Neural-network predictions for materials that may not exist.

Within ML-r²SCAN, the (001) BaPoO3 surface [No. 11] (from the bulk band edges) is found to have an ionization potential of 4.69 eV.

Within ML-HSE06, the (110) surface of BaSe2 [I4/mcm] (from the bulk band edges) is found to have an ionization potential of 4.59 eV.